Neural-network predictions.

When Nb2Co3Zn (P63/mmc) is calculated with ML-r2SCAN+rVV10, the shear elastic modulus is 66 GPa.
We ran ML-r2SCAN meta-GGA on Y14Ge2Bi9Se5 (R-3m) and found that its resistivity ρ at 300 K is 42 micro-ohm cm.
When Co in Pt at 600 K is calculated with ML-r2SCAN meta-GGA, the ΔG_seg at grain boundaries is 0.0 eV.
We ran ML-r2SCAN meta-GGA on NaAlGeO4 (I-4) and found that its ε∞ (r2SCAN) is 2.5.